Estimates, from a fitted model

# ML-estimated energy gap [eV]; ML-estimated static dielectric constant; ML-estimated formation enthalpy [eV/atom]
Lu2YBrO4: 5.46 12.3 -3.7
Na2Ba0.98Sr0.02SnS4: 3.20 10.7 -1.4
CsLi2B3H12: 7.35 4.95 -0.38
ScCuCa0.0075La0.0025O2: 3.89 11.5 -2.7
Li3Ta3B2O12: 4.57 29.3 -2.9
Bi4AgCl3O4: 2.39 38.1 -1.2
ScSeI: 2.19 12.3 -1.7
Bi2Al2SrO7: 3.65 14.5 -2.5
InSnCO4: 3.16 13.7 -1.5
Rb0.75Cs0.25CaSb: 1.56 11.3 -0.9
MoW2O6: 0.84 18.9 -2.1
NaNdTe3.8Se0.2O10 (P42/nbc): 3.75 16.1 -1.7
Na0.005Tl0.495SiPb1.75S4: 2.11 36.6 -0.65
La0.6Pr2.4AsS5Br2: 2.43 15.3 -1.8
RbTe0.47W1.53O6: 3.51 20.4 -2.1
Sn0.1Ge0.9Sb2Te4: 0.39 352 -0.17
Cd4Sb2.85N0.15: 0.42 29.2 -0.04
IrZrBa2O6: 1.01 22.9 -2.8
SrHo2ZnTeO4: 2.68 17.2 -3.0
SnAlB0.9La0.1O4: 3.65 15.8 -2.6
Cs2Mn0.15Hg0.85Cl4: 3.35 6.9 -1.7
Na0.75Li0.25TaO3: 4.10 82 -2.9
TaGdCa2Se6: 1.10 22.5 -1.7
Gd0.99Lu0.01H3O3: 5.68 13.6 -2.1
LiGa0.57Tm0.43Te2: 1.19 14.8 -1.0
Na2Si3SnH2O10: 5.39 6.5 -2.4
Cd3Te4Tl2: 1.30 22.1 -0.40
Sr2Ni0.95Ca0.05WO6: 3.17 17.2 -2.6
Cd0.5Zn0.81S0.19Se0.5: 1.53 15.1 -0.56
Li4MnIn4Ge2S13: 3.03 8.9 -0.9
Sn5N6F8O10: 3.84 7.2 -1.1
Mg0.6Cd0.4O: 4.12 13.6 -2.4